Surrogate-model predictions for materials that may not exist.

formula	symmetry	theory	ε$_{inf}$
Ca$_{3}$FeSi$_{2}$O$_{8}$	P-1, #2	ML-HSE	3.09
Hg$_{2}$In$_{4}$O$_{2}$S$_{5}$Cl$_{2}$	P2$_{1}$, #4	ML-HSE	4.87
CdGaFeO$_{4}$	P4$_{1}$22, #91	ML-HSE	4.33
AgCd$_{2}$BiO$_{4}$	I-42m, #121	ML-r²SCAN	5.90